Ba$_{2}$CaO$_{3}$(010) in C2/c by ML-r²SCAN+rVV10 → E$_{surf}$ 0.7 J/m2
Hf(0001) on MgO(110) (rock salt structure) by ML-r²SCAN+rVV10 with HSE06 band edges → n-type Schottky barrier 2.2 eV
ErAs/AlGaN$_{2}$(10$\bar{1}$0) stack by ML-r²SCAN with HSE06 band edges (remark: this method failed a lab check; 4f levels left out) → n-type Schottky barrier 1.9 eV
CaZn$_{5}$O$_{6}$ in P6$_{3}$cm by ML-HSE06 → ΔH$_{f}$ -1.7 eV/atom
amorphous Ga0.5Y0.5O1.29N0.14 on SiGe3 by ML-r²SCAN with hybrid band edges (remark: a learned potential made the glass; this method failed a lab check) → conduction band offset E$_{c}$(insulator) − E$_{c}$(semiconductor) 1.4 eV
KPu$_{2}$Tl$_{2}$AuS$_{6}$ in P2$_{1}$/m by ML-r²SCAN+rVV10 → electron band mass 9 mₑ
YCdInO$_{4}$ in Imma, neutral cadmium vacancy (VCd), Cd-rich by ML-r²SCAN → E$_{form}$ 6.2 eV
Rb$_{2}$LiCeF$_{6}$ in Fm$\bar{3}$m by ML-r²SCAN+U → hole effective mass 48 mₑ